Properties predicted by machine learning for possibly hypothetical materials (not calculations).

At the ML-HSE06 + spin-orbit coupling level, the InxAl1−xAs (x = 0.4375)/In0.25Ga0.75As0.625Sb0.375 heterojunction, pseudomorphic on InP(001) shows an estimated band gap of In0.25Ga0.75As0.625Sb0.375 of 0.51 eV.
At the ML-r2SCAN+U shifted to the HSE06 gap level, Ba3Ni2Fe2O8 [P-1] shows a theoretical maximum power conversion efficiency of a 0.5 μm thick solar cell from direct absorption of 1 %.
According to ML-r2SCAN+U, CaPbCdF6 [P3m1] has a cell volume per atom of 15 A^3/atom.
According to ML-HSE06 + spin-orbit coupling, GaAs0.75P0.25/GaAs0.125P0.875 on AlAs(001) has an estimated band gap of GaAs0.125P0.875 of 1.5 eV.
According to ML-r2SCAN, LiH2As3O9 [P-1] has a cell volume per atom of 11 A^3/atom.
According to ML-r2SCAN, Y2Sc2ZnCu3S6 [I-42m] has a d(log moment)/d(log volume) of 0.9.
At the ML-r2SCAN level, Hf7MgInAu3 [P3m1] shows a transverse elastic wave velocity v_t of 2.0 km/s.
At the ML-r2SCAN and HSE06 level, RaAg2CuV2O8 [P-1] shows an ε_ionic of 8.
At the ML-r2SCAN level, Co5Ga3 [P6_3/mcm] shows an absorption cross section per unit volume of a small sphere in water from 400 to 700 nm of 19 μm²/μm³.
At the ML-r2SCAN+rVV10 with HSE06 band edges level, the CuAl2(110)/rhombohedral Ga2O3(0001) interface (remark: this method failed a lab check) shows a hole Schottky barrier of 4.2 eV.
At the ML-r2SCAN+rVV10 level, Ba2MgAu3As4 [P-4m2] shows an elastic modulus c12 of 55 GPa.
According to ML-r2SCAN, Y21BePb7O50 [P31c] has an elastic modulus c13 of 100 GPa.
At the ML-r2SCAN level, RbUO2(BO3) [Pmc21] shows a largest gap in the phonon spectrum of 216 cm-1.
At the ML-r2SCAN level, Ca3Zr10Cd4O6 [P4/mbm] shows a transverse elastic wave velocity v_t of 3.1 km/s.
According to ML-r2SCAN, Ti4BiAs3Pd3Rh4 [P2/c] has an elastic modulus c33 of 224 GPa.
At the ML-r2SCAN+rVV10 level, CsNa2TlZrO4 [Ima2] shows an estimated E_g^dir of 3.7 eV.
At the ML-r2SCAN level, NbAu [P4/nmm] shows an imaginary part of the dielectric constant at a wavelength of 633 nm of 26.
At the ML-r2SCAN level, CaCoGe [Pnma] shows a DOS at the Fermi level of 0.51 per eV per atom.
At the ML-r2SCAN + spin-orbit coupling level, YVO4 [Cmcm] shows a conduction-band spin-splitting constant α of 0.000 eV Å.
At the ML-r2SCAN+rVV10 level, CuPd(110) on a S-terminated Ti2SC(0001) (211 MAX type) substrate shows an equilibrium interfacial distance d_0 of 2.1 Å.
According to ML-r2SCAN shifted to the HSE06 gap, CaLa2S2F4 [I4/mmm] has a refractive index at 589 nm for light polarized along c of 2.0.
According to ML-r2SCAN+U+rVV10 and HSE06, CsRb3I8 [C2/m] has an ε_ionic of 3.3.
According to ML-r2SCAN+rVV10 and r2SCAN, Ga2TeS2 [I4_1md] has an elastic modulus c11 of 75 GPa.
At the ML-r2SCAN level, YLa3Au4 [I4/mmm] shows an interband part of Im ε(ω) at a photon energy of 1 eV of 25.
According to ML-r2SCAN shifted to the HSE06 gap, SrMgAlS3 [P2_1/m] has a direct contribution to the absorption coefficient at 589 nm of 0 per μm.
At the ML-r2SCAN level, Li3Ni12Ge4B5 [R3] shows a net spin moment of 0.00 μB per atom.
According to ML-r2SCAN, LaKGeF [P4/nmm] has a Debye temperature of 223 K.
According to ML-r2SCAN, Y2(CS2)3 [P3] has an E(VB) − E(VB−1) of 0.01 eV.
According to ML-HSE06+D3, RaGeP2 [P21/c] has an estimated band gap including spin-orbit coupling of 1.6 eV.
At the ML-r2SCAN level, CaZrV2O7 [C2] shows a molecular-field ordering temperature of 225 K.
At the ML-r2SCAN level, CaGa2O4 [R3m] shows an amorphous limit of the lattice thermal conductivity of 1.3 W/m·K.
According to ML-r2SCAN, BaSm2MnO5 [I4/mcm] (remark: 4f moments left out) has a saturation magnetisation μ_0M_s of 0.00 T.